Machine-learning estimates, not calculations

Q: What does ML-r²SCAN+rVV10 give for a bcc Na(100)/tetragonal ZnSnAs₂(110) junction (remark: this method failed a lab check: work of separation)?
A: The work of separation is 1.21 J/m^2.

Q: What does ML-r²SCAN+rVV10 give for C2/m TaSb2(20-1) on P63/mmc Tm(0001)?
A: The work of separation is 2.68 J/m^2.

Task: estimate the ML-r²SCAN+rVV10 result for the orthorhombic perovskite-structured NaTaO₃(001)/Ca(001) interface (remark: this method failed a lab check: a work of adhesion's change between two substrates).
Answer: work of separation 1.43 J/m^2

Task: estimate the ML-r²SCAN+rVV10 result for a NaCl-type ThGe(100)/orthorhombic KCuO₂(010) junction (remark: this method failed a lab check: work of separation).
Answer: work of separation 1.86 J/m^2

Q: What does ML-r²SCAN+rVV10 give for a hexagonal Mg(0001)/trigonal La₂O₂S(0001) junction (remark: this method failed a lab check: work of separation)?
A: The work of separation is 0.69 J/m^2.

Task: estimate the ML-r²SCAN+rVV10 result for C2/m Nb2Se(001) on I-42d CuInSe2(110) (remark: this method failed a lab check: work of separation).
Answer: work of separation 0.72 J/m^2

Q: What does ML-r²SCAN+rVV10 give for an orthorhombic Fe₃Al₂Si₄(001)/orthorhombic PtSi(100) junction?
A: The work of separation is 3.78 J/m^2.

Task: estimate the ML-r²SCAN+rVV10 result for an orthorhombic ZrSi(010)/α-CdP₂(100) junction (remark: this method failed a lab check: work of separation).
Answer: work of separation 1.15 J/m^2

Q: What does ML-r²SCAN+rVV10 give for an orthorhombic CrB(021)/orthorhombic NiSi(001) junction?
A: The work of separation is 4.59 J/m^2.

Q: What does ML-r²SCAN+rVV10 give for a B2 TbMg(110)/cubic NbRuSb(110) junction (remark: this method failed a lab check: work of separation)?
A: The work of separation is 2.64 J/m^2.

Task: estimate the ML-r²SCAN+rVV10 result for the W-terminated CuAl2-structured W₂B(001)/Ir(001) interface (remark: this method has passed no lab check, and failed one on pairs that react).
Answer: work of separation 7.08 J/m^2

Task: estimate the ML-r²SCAN+rVV10 result for Immm Nb3B4(001) on P-4m2 CdZnTe2(100) [zincblende (110)] (remark: this method failed a lab check: work of separation).
Answer: work of separation 1.95 J/m^2